Machine-learning estimates for possibly hypothetical materials (not simulated directly)

## F-43m InP(100) on F-43m HfPdSn(100)
ML-r2SCAN+rVV10 with HSE06 band edges results
band offset VBM(InP) − VBM(HfPdSn): -0.59 eV

## Pb(001) on Zr-ended Zr2SnC(0001) (211 MAX structure)
ML-r2SCAN+rVV10 results
remark: this method failed a lab check
interface separation energy: 2.57 J m-2

## Ga6FeCu in I4/mmm
ML-r2SCAN results
ħω_p: 4.97 eV

## Pb6BiCuTi16O40 in P21, no. 4
ML-r2SCAN results
total (electronic + ionic) dielectric constant: 38.1

## Mo2PS2 in P63/mmc, no. 194
ML-PBEsol results
estimated band gap: 0.00 eV

## ordered Cs0.75Rb2.25TaS4 in P4/ncc, no. 130
ML-r2SCAN+rVV10 results
effective mass of holes: 7.5 m₀

## fcc palladium, dilute limit of Sn doping
ML-r2SCAN results
solution energy E_sol (elemental solute reference): -2.04 eV

## MgMnSn2As4 in I-4, no. 82, lanthanum substitutional on tin
ML-HSE06 results
remark: further charges may be stable
ε(−/0) − Ev: 0.12 eV

## GeAsPSe5 in P1, no. 1, neutral selenium vacancy, Se-rich
ML-r2SCAN+rVV10 results
defect formation energy: 0.83 eV

## ZnZrN in Pmma, no. 51, (012) facet
ML-r2SCAN results
vacuum work function: 3.39 eV

## Hf2Zr2WC5 in P63/mmc, no. 194
ML-r2SCAN results
bulk resistivity at room temperature: 40.0 μΩ cm

## K6Hf2Zr3N7 in P6mm
ML-r2SCAN, quasi-harmonic to first order results
mean linear thermal expansion coefficient at 300 K from r2SCAN: 14.3 ppm/K

## IGTO glass (Sn:In:Ga = 48:31:21)
ML-r2SCAN results
remark: a learned potential made the glass
static dielectric constant ε0: 14.6

## Sc3Ti2B8N in Fmm2, no. 42
ML-r2SCAN results
bulk resistivity at room temperature: 12.7 μΩ cm

## BaGe2O4 in Imma, no. 74
ML-r2SCAN+U results
electron effective mass: 0.87 m₀

## Zr2NbN6 in P4/nmm
ML-r2SCAN+rVV10 results
bulk modulus B: 203 GPa

## Ag4HgGe2S7 in Cc, no. 9, chlorine substitutional on sulfur, in the growth that favours it most
ML-r2SCAN with HSE06 band edges results
remark: further charges may be stable
formation energy (EF = Eg/2): 0.35 eV

## Fe2TiIn in P-4m2, no. 115
ML-r2SCAN, quasi-harmonic to first order results
mean linear thermal expansion coefficient at 300 K from r2SCAN: 13.1 ppm/K

## AlGa7Sb8 in F-43m
ML-r2SCAN+rVV10 results
direction-averaged coefficient of linear thermal expansion (CLTE) at 300 K: 6.2 ppm/K

## Y3In2Ga3O12 in Ia-3d, no. 230, at 300 K
ML-r2SCAN results
lattice thermal conductivity κl in the absence of isotopic disorder: 5.9 W m⁻¹ K⁻¹

## bilayer TaOSb2
ML-r2SCAN+rVV10 results
remark: this method failed a lab check
separation energy per unit area: 0.381 J m-2

## YTaO4 in Pbcn, Y vacancy, in the growth that favours it most
ML-r2SCAN with HSE06 band edges results
remark: further charges may be stable
formation energy (EF = Eg/2): 1.79 eV

## W2Te3 glass
ML-r2SCAN+rVV10 results
remark: a learned potential made the glass
energy of formation from the elements: 0.03 eV atom⁻¹

## Sc5Fe2Bi in P4/mmm, no. 123
ML-r2SCAN results
ΔHf: -0.18 eV atom⁻¹